Machine-learning estimates, not calculations

We ran ML-r2SCAN on W in interstitial configuration in the +3 charge state in HfSiO4 (zircon-type) and found that its migration barrier is 1.01 eV.
We ran surrogate r2SCAN on substitutional Ru on the Si sublattice diffusing with a Si vacancy in NiSi2 (fluorite-type) and found that its long-range migration barrier is 1.87 eV.
We ran ML-estimated r2SCAN on interstitial C carrying total charge -2 in ZnTe (space group F-43m) (zinc-blende) and found that its migration barrier is 0.77 eV.
We ran surrogate r2SCAN on As(i), q = +3 in 4H-SiC and found that its kinetic barrier to long-range diffusion is 2.62 eV.
We ran ML-estimated r2SCAN on Te migration by the vacancy mechanism in Y3Al5O12 (space group Ia-3d) (garnet, on O's site, paired with a vacancy of O, charge 0) and found that its kinetic barrier to long-range diffusion is 3.73 eV.
We ran ML-r2SCAN on the Be interstitial [+2] in ZnS (space group F-43m) (zinc-blende) and found that its migration enthalpy is 0.79 eV.
We ran ML-HSE06 on interstitially diffusing Mn in charge state +1 in bixbyite In2O3 and found that its hopping barrier for long-range diffusion is 0.74 eV.
We ran surrogate r2SCAN on mobile interstitial Co carrying total charge +2 in rutile GeO2 and found that its energy barrier for diffusion (excluding formation) is 0.6 eV.
We ran surrogate r2SCAN on Re_C–V_C pair in TaC (space group Fm-3m) (rock-salt) and found that its migration energy is 4.31 eV.
When diffusing Ag interstitials in charge state -1 in diamond is calculated with estimated HSE06, the activation energy for migration is 4.96 eV.
We ran ML-r2SCAN on Cu(Y) diffusing via V(Y), q = -5 in Y2O3 (bixbyite) and found that its long-range migration barrier is 2.15 eV.
When the -3 state of Ni_Ga–V_Ga pair in Ga2O3 (β-phase) is calculated with estimated r2SCAN, the hopping barrier for long-range diffusion is 1.89 eV.
When C migration by the vacancy mechanism in ZnSe (space group F-43m) (zinc-blende, on Se's site, paired with a vacancy of Se, charge +2) is calculated with ML-r2SCAN, the migration barrier is 1.8 eV.
When Ga_Zr–V_Zr pair with charge -5 in ZrO2 (tetragonal) is calculated with ML-estimated r2SCAN, the long-range migration barrier is 2.6 eV.
We ran estimated r2SCAN on P migration by the vacancy mechanism in Ru (space group P63/mmc) (hcp, on Ru's site, paired with a vacancy of Ru) and found that its hopping barrier for long-range diffusion is 1.76 eV.
When vacancy-mediated Ca_Ti (V_Ti partner) [-6] in rutile TiO2 is calculated with ML-r2SCAN, the migration barrier is 1.9 eV.
We ran ML-estimated HSE06 on Lu in interstitial configuration in charge state +3 in wurtzite AlN and found that its kinetic barrier to long-range diffusion is 1.56 eV.
When vacancy-mediated Au_Si (V_Si partner) in the +1 charge state in silicon is calculated with estimated r2SCAN, the energy barrier for diffusion (excluding formation) is 1.13 eV.
When Co(i) in the +1 charge state in bixbyite Sc2O3 is calculated with estimated r2SCAN, the migration barrier is 1.24 eV.
We ran ML-predicted r2SCAN on the -1 state of substitutional Nb on the Ga sublattice diffusing with a Ga vacancy in zinc-blende GaAs and found that its long-range migration barrier is 2.08 eV.
When Ni interstitial carrying total charge +3 in monoclinic HfO2 is calculated with estimated r2SCAN, the kinetic barrier to long-range diffusion is 3.39 eV.
When Ru hopping via vacancies in TiSi2 (space group Fddd) (C54, on Si's site, paired with a vacancy of Si) is calculated with estimated r2SCAN, the rate-limiting migration barrier is 1.68 eV.
When interstitial Lu atoms carrying total charge +3 in YOF (space group R-3m) (rhombohedral) is calculated with estimated HSE06, the hopping barrier for long-range diffusion is 2.32 eV.
We ran ML-predicted r2SCAN on interstitial palladium diffusion in LaAlO3 (space group R-3c) (rhombohedral, charge +2) and found that its energy barrier for diffusion (excluding formation) is 2.59 eV.
When vacancy-assisted Mg on Nb sites (with V_Nb) in Nb (bcc) is calculated with estimated r2SCAN, the migration barrier is 0.9 eV.
When Ba on the Al site paired with a Al vacancy [-4] in Al2O3 (space group C2/m) (θ-phase) is calculated with ML-estimated HSE06, the energy barrier for diffusion (excluding formation) is 2.98 eV.
We ran estimated r2SCAN on Br_i, q = +3 in BN (space group F-43m) (zinc-blende) and found that its migration enthalpy is 3.52 eV.
When the interstitial C atom [-2] in zinc-blende CdTe is calculated with surrogate r2SCAN, the migration barrier is 0.86 eV.
When interstitial Lu atoms carrying total charge +3 in InGaAs2 (space group P-4m2) (ordered zinc-blende) is calculated with surrogate HSE06, the migration barrier is 1.38 eV.
When interstitial Pd in the 0 charge state in ZrSiO4 (zircon-type) is calculated with surrogate r2SCAN, the migration barrier is 0.12 eV.
When P migration by the vacancy mechanism in AlAs (space group F-43m) (zinc-blende, on As's site, paired with a vacancy of As, charge -1) is calculated with ML-r2SCAN, the migration energy is 2.59 eV.
When mobile interstitial As in charge state +3 in Cu2O (cuprite) is calculated with ML-estimated r2SCAN, the migration barrier is 0.85 eV.